Crystal	Symmetry	Case	Functional	IP [eV]
Tl$_2$KBO$_3$	Pmmn	(001)-oriented surface, from the bulk band edges	ML-HSE06	4.65
Rb$_4$BrClF$_2$	Imma	(110)-oriented surface, from the bulk band edges	ML-HSE06	6.42